These calculated values have been blurred a little, so none is exact

Calculations on N on C's site next to P on Si's site in 4H-SiC (space group P63mc) with approximate HSE06 hybrid DFT yield a binding energy Eb (N(C)• + P(Si)• + 2 e⁻ → (N(C)-P(Si))×, positive means attraction) of 0.91 eV. With approximate HSE06 hybrid DFT, we obtain for interstitial N adjacent to a Sn atom occupying a Hf lattice site (Nᵢ–Sn(Hf)) in baddeleyite-type HfO₂ (remark: N_i(-3) can rearrange into a lower defect; the host may rearrange around N_i(-3); N_i can rearrange into a lower defect) a binding energy Eb (n-type limit, EF = Ec, positive means attraction) of -2.43 eV.